Compound  Space group  Case  Method  Remark  E_form at the VBM (q = 0) [eV]
Ba2SeS  R-3m  F_Se defect, in the growth that favours it most  ML-r²SCAN+rVV10 with HSE06 band edges  further charges may be stable  0.84
indium sesquioxide (In2O3)  Ia-3  Ru_In defect, in the growth that favours it most  ML-r²SCAN with HSE06 band edges  further charges may be stable  0.62
fluorite calcium difluoride  -  H_i defect, in the growth that favours it most  ML-r²SCAN with HSE06 band edges  further charges may be stable  3.61
CdBeGe2P4  I-4  Be_Cd defect, in the growth that favours it most  ML-r²SCAN with HSE06 band edges  further charges may be stable  0.07